These calculated values have been blurred a little, so none is exact

We ran approximate HSE06 hybrid DFT on the Ga-N pair (Ga_{As}–N_{As}) in zincblende gallium(III) arsenide and found that its (0/+1) thermodynamic transition level above the valence band edge is 0.31 eV.
When the C-Zr pair (C_{O}–Zr_{Hf}) in monoclinic hafnium dioxide [P21/c] is calculated with approximate HSE06 hybrid DFT (remark: C_O–Zr_Hf(+6) has rearranged away from the named sites; C_O–Zr_Hf(+6) may not be converged; the host may rearrange around C_O(+6); C_O(+6) may not be converged), the association energy (Fermi level at the host's own trapped hole's level, energy released on pairing) is 0.12 eV.
When N on O's site in MgO [Fm-3m] is calculated with approximate HSE06 hybrid DFT (remark: N_O(+4) may not be converged), the (+3/+4) thermodynamic transition level above the valence band edge is 0.22 eV.
We ran approximate HSE06 hybrid DFT on migration of the Mo interstitial in 3C-carborundum [F-43m] (1+ charge state, unpaired electrons: 1) and found that its 3D migration energy barrier Em is 1.56 eV.
When the N-Sr pair (N_{O}–Sr_{Zr}) in monoclinic zirconium oxide [P21/c] is calculated with approximate HSE06 hybrid DFT, the association energy (N_{O}⁻¹ + Sr_{Zr}⁻² → (N_{O}-Sr_{Zr})⁻³, energy released on pairing) is -0.74 eV.